Predictions of a model fitted to DFT for materials that may not exist (not calculations):

When AgFe5O8 (P4332) is calculated with ML-r2SCAN+U, the hole mass is 3.5 m_e.
We ran ML-r2SCAN+rVV10 on BaSrZnSbP (Cmc21) and found that its hole mass is 0.305 m_e.